Task: estimate the ML-r²SCAN+rVV10 result for Si$_{8}$Br$_{9}$BF$_{5}$NS in No. 2.
Answer: m$_{h}$ 4 m_0

Q: What does ML-r²SCAN with HSE06 band edges give for ScPd3 on H-terminated diamond(111) (remark: this method failed a lab check)?
A: The electron injection barrier is 4.5 eV.

Task: estimate the ML-r²SCAN+rVV10 with HSE06 band edges result for a Cu interstitial defect (Cu$_\text{i}$) in Sc$_{2}$TiS$_{9}$ in No. 4 (in the growth that favours it most) (remark: further charges may be stable).
Answer: defect formation energy E^f for a mid-gap Fermi level 0.7 eV

Task: estimate the ML-r2SCAN result for In4Ge6N12S in C2.
Answer: bulk modulus B 151 GPa

Task: estimate the ML-r2SCAN result for La$_{3}$MnZn in No. 64.
Answer: room-temperature resistivity 168 μΩ·cm

Q: What does ML-r²SCAN+rVV10 give for monolayer arsenene supported on AuIn$_{2}$(111)?
A: The unrelaxed W$_{sep}$ is 0.5 J/m^2.

Q: What does an ML model of the study of adsorption in HSE06 (starting from r²SCAN's structures) give for a (100)-oriented surface of Ni$_{3}$Mo$_{2}$N$_{4}$ in No. 12?
A: The ΔE$_{ads}$(H$_{2}$O) at the HSE06 level is -0.6 eV.

Q: What does an ML model of a dielectric-dependent hybrid+SOC give for the SrSnO$_{3}$–SrHf$_{0.25}$Zr$_{0.75}$O$_{3}$ heterointerface, (001) orientation, at the in-plane lattice constant of BaSn$_{0.5}$Ge$_{0.5}$O$_{3}$ (remark: this method failed a lab check)?
A: The ΔE$_{v}$ (SrSnO$_{3}$ relative to SrZr$_{0.75}$Hf$_{0.25}$O$_{3}$) is -0.2 eV.